Machine-learning estimates, not calculations

| compound | system | functional | binding energy for (Ca(Hf)–Ca(Hf))¹⁺ formed from Ca(Hf)⁰ + Ca(Hf)⁰ + h⁺ (> 0 is attractive) [eV] |
|---|---|---|---|
| monoclinic hafnia | Ca-Ca pair (CaHf–CaHf) | surrogate HSE06 hybrid DFT | 0.81 |